ML estimates for real and hypothetical materials (not first-principles results):

Task: estimate the ML-r2SCAN meta-GGA result for a-SiO2/(V,C)O_x/a-HfO2 (V:C = 75:25 in the interlayer) (remark: a learned potential made the glass; this method failed a lab check; the HfO2 is largely crystalline).
Answer: Vth change -0.279 V

Q: What does ML-r2SCAN meta-GGA give for a-SiO2/(C,Ta)O_x/a-HfO2 (C:Ta = 75:25 in the interlayer) (remark: a learned potential made the glass; this method failed a lab check; the HfO2 is largely crystalline)?
A: The Vth change is -0.512 V.

Q: What does ML-r2SCAN meta-GGA give for ZrO_x-inserted amorphous SiO2/HfO2 (remark: a learned potential made the glass; this method failed a lab check; the HfO2 is largely crystalline)?
A: The Vth change is -0.091 V.

Q: What does ML-r2SCAN meta-GGA give for a-SiO2/(Gd,Pa)O_x/a-HfO2 (Gd:Pa = 75:25 in the interlayer) (remark: a learned potential made the glass; this method failed a lab check; the HfO2 is largely crystalline)?
A: The Vth change is -0.304 V.

Task: estimate the ML-r2SCAN meta-GGA result for a-SiO2/(Sr,P)O_x/a-HfO2 (Sr:P = 75:25 in the interlayer) (remark: a learned potential made the glass; this method failed a lab check; the HfO2 is largely crystalline).
Answer: Vth change -0.944 V

Task: estimate the ML-r2SCAN meta-GGA result for amorphous SiO2/HfO2 with an oxide layer of 75% Ca and 25% Ta (remark: a learned potential made the glass; this method failed a lab check; the HfO2 is largely crystalline).
Answer: Vth change -0.703 V

Task: estimate the ML-r2SCAN meta-GGA result for a-SiO2/(Tm,Gd)O_x/a-HfO2 (Tm:Gd = 75:25 in the interlayer) (remark: a learned potential made the glass; this method failed a lab check; the HfO2 is largely crystalline).
Answer: Vth change -0.299 V

Q: What does ML-r2SCAN meta-GGA give for a-SiO2/(Li,Tl)O_x/a-HfO2 (Li:Tl = 75:25 in the interlayer) (remark: a learned potential made the glass; this method failed a lab check; the HfO2 is largely crystalline)?
A: The Vth change is -1.044 V.

Task: estimate the ML-r2SCAN meta-GGA result for a-SiO2/(Sb,Mo)O_x/a-HfO2 (Sb:Mo = 75:25 in the interlayer) (remark: a learned potential made the glass; this method failed a lab check; the HfO2 is largely crystalline).
Answer: Vth change -0.318 V

Q: What does ML-r2SCAN meta-GGA give for a-SiO2/(Eu,Pb)O_x/a-HfO2 (Eu:Pb = 75:25 in the interlayer) (remark: a learned potential made the glass; this method failed a lab check; the HfO2 is largely crystalline)?
A: The Vth change is -0.570 V.

Q: What does ML-r2SCAN meta-GGA give for a-SiO2/(Ga,Ce)O_x/a-HfO2 (Ga:Ce = 75:25 in the interlayer) (remark: a learned potential made the glass; this method failed a lab check; the HfO2 is largely crystalline)?
A: The Vth change is -0.109 V.

Task: estimate the ML-r2SCAN meta-GGA result for amorphous SiO2/HfO2 with an oxide layer of Tb (remark: a learned potential made the glass; this method failed a lab check; the HfO2 is largely crystalline).
Answer: Vth change -0.410 V

Q: What does ML-r2SCAN meta-GGA give for a-SiO2/(Gd,Ag)O_x/a-HfO2 (Gd:Ag = 75:25 in the interlayer) (remark: a learned potential made the glass; this method failed a lab check; the HfO2 is largely crystalline)?
A: The Vth change is -0.717 V.

Q: What does ML-r2SCAN meta-GGA give for a-SiO2/(Li,Nd)O_x/a-HfO2 (Li:Nd = 50:50 in the interlayer) (remark: a learned potential made the glass; this method failed a lab check; the HfO2 is largely crystalline)?
A: The Vth change is -0.734 V.

Task: estimate the ML-r2SCAN meta-GGA result for a-SiO2/(Lu,Ho)O_x/a-HfO2 (Lu:Ho = 50:50 in the interlayer) (remark: a learned potential made the glass; this method failed a lab check; the HfO2 is largely crystalline).
Answer: Vth change -0.285 V

Q: What does ML-r2SCAN meta-GGA give for a-SiO2/(Ti,La)O_x/a-HfO2 (Ti:La = 75:25 in the interlayer) (remark: a learned potential made the glass; this method failed a lab check; the HfO2 is largely crystalline)?
A: The Vth change is -0.219 V.

Q: What does ML-r2SCAN meta-GGA give for a-SiO2/(Tl,Yb)O_x/a-HfO2 (Tl:Yb = 75:25 in the interlayer) (remark: a learned potential made the glass; this method failed a lab check; the HfO2 is largely crystalline)?
A: The Vth change is -0.977 V.

Q: What does ML-r2SCAN meta-GGA give for a-SiO2/(Gd,Ba)O_x/a-HfO2 (Gd:Ba = 75:25 in the interlayer) (remark: a learned potential made the glass; this method failed a lab check; the HfO2 is largely crystalline)?
A: The Vth change is -0.748 V.

Task: estimate the ML-r2SCAN meta-GGA result for a-SiO2/(Tl,Cs)O_x/a-HfO2 (Tl:Cs = 75:25 in the interlayer) (remark: a learned potential made the glass; this method failed a lab check; the HfO2 is largely crystalline).
Answer: Vth change -1.462 V

Q: What does ML-r2SCAN meta-GGA give for a-SiO2/(Dy,V)O_x/a-HfO2 (Dy:V = 50:50 in the interlayer) (remark: a learned potential made the glass; this method failed a lab check; the HfO2 is largely crystalline)?
A: The Vth change is -0.222 V.

Task: estimate the ML-r2SCAN meta-GGA result for a-SiO2/a-HfO2 (oxide layer: 50% Ta + 50% Sm, 10.9×10¹⁴ cations/cm²) (remark: a learned potential made the glass; this method failed a lab check; the HfO2 is largely crystalline).
Answer: Vth change -0.245 V

Task: estimate the ML-r2SCAN meta-GGA result for a-SiO2/(Ga,Yb)O_x/a-HfO2 (Ga:Yb = 50:50 in the interlayer) (remark: a learned potential made the glass; this method failed a lab check; the HfO2 is largely crystalline).
Answer: Vth change -0.069 V

Task: estimate the ML-r2SCAN meta-GGA result for amorphous SiO2/HfO2 with an oxide layer of 75% Rb and 25% Zr (remark: a learned potential made the glass; this method failed a lab check; the HfO2 is largely crystalline).
Answer: Vth change -1.631 V

Task: estimate the ML-r2SCAN meta-GGA result for a-SiO2/(Li,V)O_x/a-HfO2 (Li:V = 75:25 in the interlayer) (remark: a learned potential made the glass; this method failed a lab check; the HfO2 is largely crystalline).
Answer: Vth change -0.825 V

Task: estimate the ML-r2SCAN meta-GGA result for a-SiO2/(Sc,Y)O_x/a-HfO2 (Sc:Y = 75:25 in the interlayer) (remark: a learned potential made the glass; this method failed a lab check; the HfO2 is largely crystalline).
Answer: Vth change -0.188 V

Q: What does ML-r2SCAN meta-GGA give for a-SiO2/(Na,Sr)O_x/a-HfO2 (Na:Sr = 75:25 in the interlayer) (remark: a learned potential made the glass; this method failed a lab check; the HfO2 is largely crystalline)?
A: The Vth change is -1.528 V.

Q: What does ML-r2SCAN meta-GGA give for a-SiO2/(Po,Li)O_x/a-HfO2 (Po:Li = 75:25 in the interlayer) (remark: a learned potential made the glass; this method failed a lab check; the HfO2 is largely crystalline)?
A: The Vth change is -0.943 V.

Task: estimate the ML-r2SCAN meta-GGA result for amorphous SiO2/HfO2 with an oxide layer of 75% Nb and 25% Ag (remark: a learned potential made the glass; this method failed a lab check; the HfO2 is largely crystalline).
Answer: Vth change -0.443 V

Task: estimate the ML-r2SCAN meta-GGA result for a-SiO2/(Li,Sn)O_x/a-HfO2 (Li:Sn = 75:25 in the interlayer) (remark: a learned potential made the glass; this method failed a lab check; the HfO2 is largely crystalline).
Answer: Vth change -0.705 V

Q: What does ML-r2SCAN meta-GGA give for a-SiO2/(W,U)O_x/a-HfO2 (W:U = 75:25 in the interlayer) (remark: a learned potential made the glass; this method failed a lab check; the HfO2 is largely crystalline)?
A: The Vth change is -0.231 V.

Task: estimate the ML-r2SCAN meta-GGA result for amorphous SiO2/HfO2 with an oxide layer of 50% Ce and 50% La, at 3.6×10¹⁴ cations/cm² (remark: a learned potential made the glass; this method failed a lab check; the HfO2 is largely crystalline).
Answer: Vth change -0.541 V

Task: estimate the ML-r2SCAN meta-GGA result for amorphous SiO2/HfO2 with an oxide layer of 50% Th and 50% Y (remark: a learned potential made the glass; this method failed a lab check; the HfO2 is largely crystalline).
Answer: Vth change -0.380 V